compound; theory; remark; work of separation W_sep [J m-2]
PbFCl-type NdOCl (001)/tetragonal TiAlN₂ (001) [rock salt (100)] junction; ML-r2SCAN+rVV10; this method failed a lab check; 0.80
P63/mmc SrCuAs(0001) on Fm-3m Li2S(110); ML-r2SCAN+rVV10; this method failed a lab check; 0.54
cubic HfN (100)/AuCu3-type TmIn₃ (100) junction; ML-r2SCAN+rVV10; this method failed a lab check; 1.82
R-3m PdCoO2(01-12) on Pnnm FeP2(101); ML-r2SCAN+rVV10; this method failed a lab check; 2.35
rhombohedral Sb₂Te₂Se (0001)/tetragonal ZnF₂ (101) junction; ML-r2SCAN+rVV10; this method failed a lab check; 0.28
hexagonal AlN (101̄0)/tetragonal CuGaS₂ (101) junction; ML-r2SCAN+rVV10; this method failed a lab check; 1.21
Immm RbO(011) on P63/mmc K3Sb(0001); ML-r2SCAN+rVV10; this method failed a lab check; 0.41
orthorhombic FeAl₆ (100)/cubic CdSe (110) junction; ML-r2SCAN+rVV10; this method failed a lab check; 1.10
Fm-3m NaCl(100) on C2221 Y3TaO7(110); ML-r2SCAN+rVV10; this method failed a lab check; 0.68
rhombohedral KLaO₂ (0001)/rhombohedral RbHoS₂ (0001) junction; ML-r2SCAN+rVV10; this method failed a lab check; 1.09
hexagonal LaZn₅ (0001)/trirutile ZnSb₂O₆ (100) junction; ML-r2SCAN+rVV10; this method failed a lab check; 2.78
rhombohedral InSe (0001)/cubic In₂O₃ (100) junction; ML-r2SCAN+rVV10; this method failed a lab check; 0.60
cubic TiN (100)/tetragonal AlInAs₂ (100) [zincblende (110)] junction; ML-r2SCAN+rVV10; this method failed a lab check; 0.80
tetragonal Cu₂HgGeS₄ (001)/tetragonal InGaSb₂ (100) [zincblende (110)] junction; ML-r2SCAN+rVV10; this method failed a lab check; 0.45
tetragonal ZrAl₃ (001)/hexagonal Mg (101̄0) junction; ML-r2SCAN+rVV10; this method failed a lab check; 1.93
P6422 TaSi2(10-10) on I-42d CuAlTe2(110), fit 2; ML-r2SCAN+rVV10; this method failed a lab check; 1.51
antiperovskite Ti₃AlN (111)/trigonal AlPO₄ (101̄0) junction; ML-r2SCAN+rVV10; this method failed a lab check; 1.55
hexagonal NbSi₂ (101̄0)/γ-AgI (111)B junction; ML-r2SCAN+rVV10; this method failed a lab check; 1.38
P2/c GdTaO4(001) on Fdd2 Y3Ge5(001); ML-r2SCAN+rVV10; this method failed a lab check; 1.16
1T'-MoTe₂ (001)/orthorhombic YF₃ (010) junction; ML-r2SCAN+rVV10; this method failed a lab check; 0.27
cubic CdTe (111)B/tetragonal SrHCl (001) junction; ML-r2SCAN+rVV10; this method failed a lab check; 0.31
Fm-3m MnS(100) on P4mm PbTiO3(100); ML-r2SCAN+rVV10; this method failed a lab check; 1.50
tetragonal La₂Pd₂O₅ (100)/cubic InAs (100) junction, fit 2; ML-r2SCAN+rVV10; this method failed a lab check; 1.16
cubic ThN (100)/monoclinic Pd₅B₂ (100) junction; ML-r2SCAN+rVV10; this method failed a lab check; 2.98
cubic NbC (100)/orthorhombic LiC (112) junction; ML-r2SCAN+rVV10; this method failed a lab check; 1.04
cubic TbHg (111)/rhombohedral Al₆Ge₅ (101̄1) junction; ML-r2SCAN+rVV10; this method failed a lab check; 2.47
Pm-3m LaPb3(100) on P3221 SiO2(10-11), fit 2; ML-r2SCAN+rVV10; this method failed a lab check; 2.20
orthorhombic Ag₃Sn (001)/cubic RuS₂ (100) junction; ML-r2SCAN+rVV10; this method failed a lab check; 1.23
monoclinic Pt₆Si₅ (001)/orthorhombic ZrTe₅ (010) junction; ML-r2SCAN+rVV10; this method failed a lab check; 0.77
cubic Nb₃Ge (111)/rhombohedral YOF (0001) junction, fit 3; ML-r2SCAN+rVV10; this method failed a lab check; 0.79
rhombohedral Bi₂Te₃ (0001)/CsCl-type TmTl (110) junction, fit 2; ML-r2SCAN+rVV10; this method failed a lab check; 1.14
tetragonal Sr₄P₂O (110)/cubic CaS (100) junction; ML-r2SCAN+rVV10; this method failed a lab check; 0.49